Machine-learning estimates for real and hypothetical materials (not simulated directly)

RuTe2Th3 [Cmcm] / ML-DFT-r2SCAN / elastic stiffness constant C13 56 GPa
Ag2AuCs5Hf4O12 [P-1] / ML-DFT-r2SCAN / modulus of elasticity 59 GPa